Values estimated by a neural network for real and hypothetical materials:

orthorhombic calcium technetium fluoride (Ca3TcF2) (Cmcm, #63) | ML-r2SCAN + spin-orbit coupling | magnitude of the conduction-band spin splitting: 0 meV
orthorhombic rubidium thallium selenide (RbTlSe) (Pnma, #62) | ML-r2SCAN + spin-orbit coupling | magnitude of the conduction-band spin splitting: 0 meV
cubic cesium lithium rubidium bromide (Cs2LiRbBr6) (Fm-3m, #225) | ML-r2SCAN + spin-orbit coupling | magnitude of the conduction-band spin splitting: 0 meV
tetragonal francium lithium zinc sulfide (FrLiZnS2) (I-4m2, #119) | ML-r2SCAN + spin-orbit coupling | magnitude of the conduction-band spin splitting: 0 meV
monoclinic C2H6AlCl3Se (P2_1/c, #14) | ML-r2SCAN + spin-orbit coupling | magnitude of the conduction-band spin splitting: 0 meV
orthorhombic ZnKCsPH (Cmc2_1, #36) | ML-r2SCAN + spin-orbit coupling | magnitude of the conduction-band spin splitting: 0 meV
triclinic C15H14ClNO3 (P-1, #2) | ML-r2SCAN + spin-orbit coupling | magnitude of the conduction-band spin splitting: 0 meV
triclinic C8H18N2Se (P-1, #2) | ML-r2SCAN + spin-orbit coupling | magnitude of the conduction-band spin splitting: 0 meV
monoclinic bismuth aluminum oxide (Bi4Al2O9) (P2_1/c, #14) | ML-r2SCAN + spin-orbit coupling | magnitude of the conduction-band spin splitting: 0 meV
triclinic TaHCl6 (P-1, #2) | ML-r2SCAN + spin-orbit coupling | magnitude of the conduction-band spin splitting: 0 meV
Ba3SnCl8 (I4/mmm) | ML-r2SCAN + spin-orbit coupling | magnitude of the conduction-band spin splitting: 0 meV
orthorhombic rubidium tantalum selenide (Rb4Ta2Se11) (Pca2_1, #29) | ML-r2SCAN + spin-orbit coupling | magnitude of the conduction-band spin splitting: 2 meV
TlInTi2Se6 (P-1) | ML-r2SCAN + spin-orbit coupling | magnitude of the conduction-band spin splitting: 0 meV
Cs4Ag2SbP (Amm2) | ML-r2SCAN + spin-orbit coupling | magnitude of the conduction-band spin splitting: 0 meV
triclinic Cu2Sb4P8H8S3N4 (P-1, #2) | ML-r2SCAN + spin-orbit coupling | magnitude of the conduction-band spin splitting: 0 meV
monoclinic C15H13In3O2S (P2_1/c, #14) | ML-r2SCAN + spin-orbit coupling | magnitude of the conduction-band spin splitting: 0 meV
Rb6U2W4O21 (P-1) | ML-r2SCAN + spin-orbit coupling | magnitude of the conduction-band spin splitting: 0 meV
rhombohedral sodium rhodium oxide (NaRhO2) (R-3m, #166) | ML-r2SCAN + spin-orbit coupling | magnitude of the conduction-band spin splitting: 0 meV
cubic elpasolite YKCs2F6 | ML-r2SCAN + spin-orbit coupling | magnitude of the conduction-band spin splitting: 0 meV
triclinic C8H10Cl2N6Zn (P-1, #2) | ML-r2SCAN + spin-orbit coupling | magnitude of the conduction-band spin splitting: 0 meV
tetragonal potassium mercury fluoride (K3Hg2F7) (I4/mmm, #139) | ML-r2SCAN + spin-orbit coupling | magnitude of the conduction-band spin splitting: 0 meV
monoclinic C6H5Ag2BrO5S (P2_1/c, #14) | ML-r2SCAN + spin-orbit coupling | magnitude of the conduction-band spin splitting: 0 meV
orthorhombic KSiON (Cmce, #64) | ML-r2SCAN + spin-orbit coupling | magnitude of the conduction-band spin splitting: 0 meV
monoclinic C11H10O3N2S (Cm, #8) | ML-r2SCAN + spin-orbit coupling | magnitude of the conduction-band spin splitting: 0 meV
RbNF6 (Cm) | ML-r2SCAN + spin-orbit coupling | magnitude of the conduction-band spin splitting: 0 meV
rhombohedral silver scandium titanium selenide (Ag3Sc3TiSe8) (R-3m, #166) | ML-r2SCAN + spin-orbit coupling | magnitude of the conduction-band spin splitting: 0 meV
KLi2AsO4 (I-42m) | ML-r2SCAN + spin-orbit coupling | magnitude of the conduction-band spin splitting: 0 meV
LaMoBO6 (P21) | ML-r2SCAN + spin-orbit coupling | magnitude of the conduction-band spin splitting: 3 meV
orthorhombic Sr2Ba2Se3O (Ama2, #40) | ML-r2SCAN + spin-orbit coupling | magnitude of the conduction-band spin splitting: 0 meV
trigonal KSbAs2O8 (P-3, #147) | ML-r2SCAN + spin-orbit coupling | magnitude of the conduction-band spin splitting: 0 meV
rhombohedral magnesium indium titanium oxide (MgIn2TiO6) (R3, #146) | ML-r2SCAN + spin-orbit coupling | magnitude of the conduction-band spin splitting: 0 meV
triclinic C9H15PO4 (P-1, #2) | ML-r2SCAN + spin-orbit coupling | magnitude of the conduction-band spin splitting: 0 meV